Surrogate-model predictions

According to surrogate r2SCAN+rVV10, the tetragonal Ti5Te4(100)/orthorhombic Sc2S3(001) interface (remark: this method failed a lab check: work of separation) has an interfacial work of separation of 0.75 J m⁻².
At the surrogate r2SCAN+rVV10 level, Sc(0001) on top of rock salt-type VC(001) (remark: this method has passed no lab check, and failed one on pairs that react) shows an interfacial work of separation of 3.58 J m⁻².
At the surrogate r2SCAN+rVV10 level, the tetragonal Nb4N5(100)/tetragonal SnO2(110) interface (remark: this method failed a lab check: work of separation) shows an interfacial work of separation of 2.19 J m⁻².
According to surrogate r2SCAN+rVV10, the cubic Ni(111)/tetragonal BaTiO3(110) interface (remark: this method failed a lab check: work of separation) has an interfacial work of separation of 1.24 J m⁻².
At the surrogate r2SCAN+rVV10 level, the cubic HoTl(111)/hexagonal Ta2GaC(0001) interface shows an interfacial work of separation of 3.23 J m⁻².
At the surrogate r2SCAN+rVV10 level, the rhombohedral NaTlO2(10-14)/tetragonal BaTe2(112) interface shows an interfacial work of separation of 0.69 J m⁻².
At the surrogate r2SCAN+rVV10 level, Pnma Ni2Si(101) on Cmcm TaB(111) shows an interfacial work of separation of 4.66 J m⁻².
At the surrogate r2SCAN+rVV10 level, Fddd RuAl2(001) on P-4m2 InGaP2(001) [zincblende (100)] shows an interfacial work of separation of 1.87 J m⁻².
According to surrogate r2SCAN+rVV10, the cubic GaAs(100)/monoclinic Gd3BiO3(100) interface has an interfacial work of separation of 1.06 J m⁻².
At the surrogate r2SCAN+rVV10 level, the cubic Mo(100)/monoclinic Lu2SiO5(10-1) interface (remark: this method failed a lab check: work of separation) shows an interfacial work of separation of 1.75 J m⁻².
According to surrogate r2SCAN+rVV10, CuZn(110) on top of tugarinovite-type MoO2(010) (remark: this method has passed no lab check, and failed one on pairs that react) has an interfacial work of separation of 0.9 J m⁻².
At the surrogate r2SCAN+rVV10 level, the cubic ZrRu(111)/cubic RuTe2(111) interface (remark: this method failed a lab check: work of separation) shows an interfacial work of separation of 3.28 J m⁻².
At the surrogate r2SCAN+rVV10 level, the cubic YAg(100)/cubic Au(111) interface shows an interfacial work of separation of 3.58 J m⁻².
At the surrogate r2SCAN+rVV10 level, I4/mcm Pt3Ge(101) on R-3c Ga2O3(01-12) (remark: this method failed a lab check: work of separation) shows an interfacial work of separation of 1.55 J m⁻².
According to surrogate r2SCAN+rVV10, Fm-3m Ac(110) on P63/mmc AuSn(10-11) has an interfacial work of separation of 2.55 J m⁻².
At the surrogate r2SCAN+rVV10 level, CuAu(101) on top of rock salt-type NaCl(001) (remark: this method failed a lab check: a work of adhesion's change between two substrates) shows an interfacial work of separation of 0.44 J m⁻².
At the surrogate r2SCAN+rVV10 level, Pnma IrSi(010) on P63/m Ba4Ta2O9(0001) (remark: this method failed a lab check: work of separation) shows an interfacial work of separation of 0.61 J m⁻².
According to surrogate r2SCAN+rVV10, the tetragonal TaO2(110)/orthorhombic CaH2(001) interface (remark: this method failed a lab check: work of separation) has an interfacial work of separation of 1.09 J m⁻².
According to surrogate r2SCAN+rVV10, the cubic Cu3Au(100)/orthorhombic KAuO2(010) interface (remark: this method failed a lab check: work of separation) has an interfacial work of separation of 0.35 J m⁻².
According to surrogate r2SCAN+rVV10, the rhombohedral HgIn(01-12)/orthorhombic YSi(001) interface has an interfacial work of separation of 1.5 J m⁻².
According to surrogate r2SCAN+rVV10, the hexagonal Nb4AlC3(0001)/monoclinic YTaO4(001) interface (remark: this method failed a lab check: work of separation) has an interfacial work of separation of 2.01 J m⁻².
At the surrogate r2SCAN+rVV10 level, the cubic HfMo2(110)/tetragonal Mo3B2(110) interface shows an interfacial work of separation of 5.84 J m⁻².
At the surrogate r2SCAN+rVV10 level, the cubic TmMg(110)/tetragonal Hf2Si(101) interface shows an interfacial work of separation of 2.66 J m⁻².
According to surrogate r2SCAN+rVV10, Ni(001) on top of M′-fergusonite-type YTaO4(010) (remark: this method failed a lab check: a work of adhesion's change between two substrates) has an interfacial work of separation of 1.14 J m⁻².
At the surrogate r2SCAN+rVV10 level, the cubic HfMo2(111)/hexagonal Mg(0001) interface shows an interfacial work of separation of 3.38 J m⁻².
At the surrogate r2SCAN+rVV10 level, Fm-3m CoSi2(110) on Fm-3m PaN(100) shows an interfacial work of separation of 2.79 J m⁻².
According to surrogate r2SCAN+rVV10, the hexagonal Sm(0001)/orthorhombic LaAsTe(101) interface (remark: this method failed a lab check: work of separation) has an interfacial work of separation of 1.46 J m⁻².
At the surrogate r2SCAN+rVV10 level, the cubic Cr(110)/rhombohedral LaSb5O12(10-14) interface (remark: this method failed a lab check: work of separation) shows an interfacial work of separation of 3.58 J m⁻².
At the surrogate r2SCAN+rVV10 level, the cubic TaIr3(100)/tetragonal Ta2B(001) interface shows an interfacial work of separation of 6.72 J m⁻².
At the surrogate r2SCAN+rVV10 level, the cubic Nb(100)/orthorhombic Ta3I7(001) interface (remark: this method failed a lab check: work of separation) shows an interfacial work of separation of 1.01 J m⁻².
According to surrogate r2SCAN+rVV10, the hexagonal Cd(0001)/tetragonal CuInTe2(110) interface (remark: this method failed a lab check: work of separation) has an interfacial work of separation of 0.56 J m⁻².
At the surrogate r2SCAN+rVV10 level, the cubic CaSe(100)/trigonal BaMg2P2(10-11) interface shows an interfacial work of separation of 0.81 J m⁻².